Estimated by a model fitted to DFT

Within ML-estimated r2SCAN+rVV10, Sc₂Si₂O₇ (110) (thortveitite structure) with a Pt (001) overlayer (remark: this method failed a lab check: a work of adhesion's change between two substrates) is found to have a work of separation of 0.95 J/m². a film of PdF₄ (100) on ZnSiN₂ (010) was studied in ML-estimated r2SCAN+rVV10, where its work of separation equals 2.76 J/m².